Surrogate-model predictions

Formula; Theory; Remark; Interfacial work of separation [J/m²]
P42/mnm MoO2(101) on Fd-3m HfW2(110); surrogate r²SCAN+rVV10; -; 4.1
HfN(100)/CaCO3(21-34); surrogate r²SCAN+rVV10; this method failed a lab check: work of separation; 1.34
NbIr3(110)/Rh(100); surrogate r²SCAN+rVV10; -; 5.54
Pt3Sn(111)/Al-terminated Ti2AlC(0001); surrogate r²SCAN+rVV10; this method has passed no lab check, and failed one on pairs that react; 3.76
Fm-3m LaTe(100) on Fm-3m Ag(100); surrogate r²SCAN+rVV10; -; 1.19
ZnTe(111)B/MgTiO3(0001); surrogate r²SCAN+rVV10; -; 0.85
cubic ZnS(111)A/Pd3P2S8(0001); surrogate r²SCAN+rVV10; -; 0.35
W(110)/RuB2(210); surrogate r²SCAN+rVV10; this method has passed no lab check, and failed one on pairs that react; 4.79
PdGa(110)/TiO(20-1); surrogate r²SCAN+rVV10; -; 2.3
hexagonal NbN(10-10)/Sr(10-11); surrogate r²SCAN+rVV10; -; 2.1
Nb(111)/LaRh2(111); surrogate r²SCAN+rVV10; -; 3.48
Pnma LaRhO3(110) on Fd-3m MgAl2O4(111); surrogate r²SCAN+rVV10; -; 3.84
Im-3m Ta(110) on P63/mmc Ru(0001); surrogate r²SCAN+rVV10; -; 5.72
I-43d Cu15Si4(100) on Fm-3m PbS(100); surrogate r²SCAN+rVV10; this method failed a lab check: work of separation; 1.27
Pnnm PtGe2(010) on P4/mmm CuAu(001); surrogate r²SCAN+rVV10; -; 2.74
YPtSb(110)/KPrO2(0001); surrogate r²SCAN+rVV10; -; 0.49